Na2Mg2H10RuAu2 (Fm-3m) | ML-DFT (r2SCAN) | widest phonon gap 711 cm-1
Ca3HgTe4 (P-43m), Sn on Te's site | ML-r²SCAN+rVV10, against HSE06's band edges | defect's deepest level, from the nearer band edge 0.83 eV